Surrogate-model predictions

formula & functional & remark & W_sep [J m⁻²] \\
\hline
P21/m ZrTe3 (001) on Fd-3m HfMo2 (100) & estimated r²SCAN+rVV10 & - & 2.71 \\
P63mc Ru7B3(10-10) on P3121 BeF2(10-10) & estimated r²SCAN+rVV10 & this method failed a lab check: work of separation & 0.94 \\
P-43m Cu3NbS4 (110) on Pm-3m CsPbCl3 (110) & estimated r²SCAN+rVV10 & - & 0.67 \\
Fd-3m LaRh2(100) on F-43m CdS(100) & estimated r²SCAN+rVV10 & this method failed a lab check: work of separation & 1.96 \\